Estimates from a network trained on simulations.

Calculations on Tl(SH)S (Pna2$_{1}$) with ML-r2SCAN+rVV10 yield an E$_{form}$ of -0.18 eV atom⁻¹.
With ML-r2SCAN, we obtain for Zr$_{42}$TaIn$_{7}$Ga$_{8}$Fe$_{4}$ (P1) an E$_{form}$ of -0.29 eV atom⁻¹.
Calculations on Tc$_{2}$O$_{4}$F$_{5}$ (P$\bar{1}$) with ML-r2SCAN+rVV10 yield an E$_{form}$ of -1.92 eV atom⁻¹.
Calculations on Sr$_{9}$YScGa$_{6}$Ge$_{5}$ (Cmm2) with ML-r2SCAN yield an E$_{form}$ of -0.65 eV atom⁻¹.